Machine-learning estimates, not calculations

a film of I4$_{1}$/a BaMoO$_{4}$(001) on P6$_{3}$mc PbI$_{2}$(0001) was studied in surrogate r2SCAN+rVV10, where its interfacial work of separation equals 0.2 J m⁻².
a film of Pm$\bar{3}$m YPt$_{3}$(110) on Fm$\bar{3}$m RaF$_{2}$(111) was studied in surrogate r2SCAN+rVV10 (remark: this method failed a lab check: work of separation), where its interfacial work of separation equals 1.7 J m⁻².
a film of Pm$\bar{3}$m LaMg(110) on P6/mmm TaB$_{2}$(10$\bar{1}$1) was studied in surrogate r2SCAN+rVV10, where its interfacial work of separation equals 2.6 J m⁻².
Within surrogate r2SCAN+rVV10, a film of Fd$\bar{3}$m LaRh$_{2}$(111) on Pn$\bar{3}$m SiC$_{2}$N$_{4}$(111) (remark: this method failed a lab check: work of separation) is found to have an interfacial work of separation of 1.8 J m⁻².